Output of a DFT surrogate for known or invented materials

[ML-r²SCAN] ClF3 [Cmc2_1]: splitting of the top two valence bands = 0.041 eV
[ML-r2SCAN+rVV10] C6H16N2S4W [P-1]: splitting of the top two valence bands = 0.018 eV
[ML-r2SCAN+rVV10] BaSb [P-62m]: splitting of the top two valence bands = 0.000 eV
[ML-r2SCAN+rVV10] C4H10CdN6OS2 [P2/c]: splitting of the top two valence bands = 0.001 eV
[ML-r2SCAN+rVV10] BaAs2Se4 [P1]: splitting of the top two valence bands = 0.218 eV
[ML-r2SCAN+rVV10] Bi2Sr3Se2S4 [R-3m]: splitting of the top two valence bands = 0.566 eV
[ML-r2SCAN+rVV10] La2Li2SrFr4P5 [P1]: splitting of the top two valence bands = 0.130 eV
[ML-r²SCAN] Ba2PO3N [Pnma]: splitting of the top two valence bands = 0.001 eV